{"formula": "HfTi3Fe4", "sg": "P4/mmm", "case": "(104) surface plane", "xc": "ML-r2SCAN", "surface energy [J m-2]": 2.4}
{"formula": "PbMoSbO4", "sg": "P4_2/m", "xc": "ML-r2SCAN+U", "remark": "without LO-TO splitting", "highest optical phonon frequency at Γ [cm⁻¹]": 731}
{"formula": "Ag9ScAs2", "sg": "P4/mmm", "xc": "ML-r2SCAN", "E_f [eV/atom]": -0.1}
{"formula": "Mo2Al", "sg": "I4/mmm", "case": "(210) surface plane", "xc": "ML-r2SCAN", "electron work function [eV]": 4.3}
{"formula": "P-4m2 CdZnTe2(100) [zincblende (110)] on Fm-3m Li2S(110)", "xc": "ML-r2SCAN+rVV10 with HSE06 band edges", "VBM of CdZnTe2 relative to Li2S [eV]": 1.6}
{"formula": "Cd4BeTe5", "sg": "Cmc2_1", "xc": "ML-r2SCAN+rVV10", "compression modulus [GPa]": 45}
{"formula": "amorphous SiO2/HfO2 interface modified by an oxide layer of 50 at.% W and 50 at.% Nd on a cation basis", "xc": "ML-r2SCAN", "remark": "a learned potential made the glass; this method failed a lab check; the HfO2 is largely crystalline", "Vth change [V]": -0.34}
{"formula": "VSiTe3", "sg": "Cmmm", "xc": "ML-r2SCAN+rVV10", "compression modulus [GPa]": 31}
{"formula": "BaSr3Ti4O12", "sg": "I4mm", "case": "Ca on Ti's site", "xc": "an ML model of the study of a defect (r2SCAN, against HSE06's band edges, with one trapped carrier's self-interaction removed)", "remark": "further charges may be stable", "ΔHf of the defect at EF = E_VBM + Eg/2 in its most favorable growth limit [eV]": 1.7}
{"formula": "Ir", "sg": "Fm-3m", "case": "La as a dilute alloying solute", "xc": "ML-r2SCAN", "solution enthalpy referenced to the pure solute element [eV]": 1.8}
{"formula": "Ba2BeO3", "sg": "Cmc2_1", "case": "at T = 300 K", "xc": "ML-r2SCAN", "κL (isotopically pure) [W/(m K)]": 1.9}
{"formula": "Na4RhH5", "sg": "P4", "xc": "ML-r2SCAN", "shear modulus G [GPa]": 17}